Crystal, Symmetry, Case, Theory, Remark, (0/+1) charge transition level below the CBM [eV]
Cu3NbSe2S2, "Cmm2, #35", F replacing S (F_S), ML-DFT-HSE06, further charges may be stable, 0.86
AlAs, "P42/mnm, #136", As vacancy (V_As), ML-DFT-HSE06, further charges may be stable, 0.86
LaSiP3, "P21/c, #14", O replacing P (O_P), ML-DFT-HSE06, further charges may be stable, 0.04
Ba2AsO3N, "Pnma, #62", N on the O site (N_O), ML-r2SCAN with HSE06 band edges, further charges may be stable, 3.53
ZnSnO3, R3c, Fe on Zn's site, ML-r2SCAN with HSE06 band edges, further charges may be stable, 0.62
BiYTe3, "I4/mmm, #139", Zr replacing Y (Zr_Y), ML-DFT-HSE06, further charges may be stable, 0.10
CaFeSi2O6 hedenbergite, -, Si self-interstitial (Si_i), ML-DFT-HSE06, further charges may be stable, 2.02
Zn5OSe4, I-4m2, Tm on Zn's site, ML-DFT-HSE06, further charges may be stable; 4f levels left out, 0.02
Ca2Ge7O16, "P-4b2, #117", La replacing Ca (La_Ca), ML-DFT-HSE06, further charges may be stable, 0.14
Cd2OSe, I-42d, interstitial H, ML-DD-RSH-CAM, further charges may be stable, 0.01
Li4Ta3NbO12, R3, W on Nb's site, ML-r2SCAN with HSE06 band edges, further charges may be stable, 1.07
PtS2, R-3m, F on S's site, ML-DFT-HSE06, further charges may be stable, 0.91
Ag2ZnO4, I41/a, Ag on Zn's site, ML-DFT-HSE06, further charges may be stable, 1.06
SnO2, "P42/mnm, #136", Li at an interstitial site (Li_i), ML-r2SCAN with HSE06 band edges, further charges may be stable, 0.00
K2PdF6, P-3m1, S on F's site, ML-DFT-HSE06, further charges may be stable, 2.44
BaSc2Si3O10, "P21/m, #11", Mg replacing Sc (Mg_Sc), ML-r2SCAN with HSE06 band edges, further charges may be stable, 6.29
Mg2Ge2As3P, "C2, #5", H at an interstitial site (H_i), ML-DFT-HSE06, further charges may be stable, 0.51
Sr5Si2N7, "P-1, #2", Te replacing N (Te_N), ML-DFT-HSE06, further charges may be stable, 0.76
AlGeP, "Imm2, #44", Se replacing P (Se_P), ML-DFT-HSE06, further charges may be stable, 0.02
Ag2O3, "Fdd2, #43", Sr replacing Ag (Sr_Ag), ML-DFT-HSE06, further charges may be stable, 0.76
CdHfSbP, "Cc, #9", Ta replacing Hf (Ta_Hf), ML-DD-RSH-CAM, further charges may be stable, 0.38
CdAl2S4, "Fd-3m, #227", S self-interstitial (S_i), ML-r2SCAN with HSE06 band edges, further charges may be stable, 2.53
SbO(AsO4), P4/n, interstitial O, ML-r2SCAN with HSE06 band edges, further charges may be stable, 2.07
Ba5Nb4GeO17, "P21, #4", H at an interstitial site (H_i), ML-DD-RSH-CAM, further charges may be stable, 1.05